Approximate values from a learned model for real and hypothetical materials (not first-principles results):

We ran ML-r2SCAN on the (100) face of Al5 As1 O10 (P1, no. 1) and found that its E_vac − E_VBM is 7.53 eV.